ML estimates for known or invented materials (not first-principles results).

Calculations on IrSn2 on 3C-SiC(001) with ML-DFT (r2SCAN) yield an interface energy of 1.51 J/m². With ML-DFT (r2SCAN), we obtain for the TaRh3/Si(111) interface an interface energy of -0.83 J/m². With ML-DFT (r2SCAN), we obtain for the ErAs/4H-SiC(0001) interface an interface energy of 2.15 J/m². Calculations on the Mg2La/Cd2SeTe(110) interface with ML-DFT (r2SCAN) yield an interface energy of -1.70 J/m². Calculations on PdCu3 on InGaP2(001) with ML-DFT (r2SCAN) yield an interface energy of 0.52 J/m². With ML-DFT (r2SCAN), we obtain for the Zr3Ir/CdSe(10-10) interface an interface energy of -0.61 J/m². Calculations on LaGa2 on diamond(001) with ML-DFT (r2SCAN) yield an interface energy of 4.08 J/m². With ML-DFT (r2SCAN), we obtain for the ZrNi2Ga/InP(001) interface an interface energy of -0.13 J/m². With ML-DFT (r2SCAN), we obtain for the PdZn/F-terminated diamond(001) interface an interface energy of -2.94 J/m². Calculations on the PdZn/Ge(110) interface with ML-DFT (r2SCAN) yield an interface energy of 0.81 J/m². Calculations on the V3Si/BAs(001) interface with ML-DFT (r2SCAN) yield an interface energy of 1.22 J/m². Calculations on the Sm/GaSb(001) interface with ML-DFT (r2SCAN) yield an interface energy of -2.93 J/m².